ML-r²SCANh predicts that SrV2O6 (C2/m) has a static εr of 10.

ML-r2SCAN meta-GGA predicts that SrSeO3 (Cc) has a static εr of 10.

ML-r²SCAN+U and HSE06 gives Ba2CoCl4 (P2_1/c) a static εr of 9.

ML-r²SCAN and r²SCAN+rVV10 predicts that Tl3Ce2NpS6 (P312) has a static εr of 20.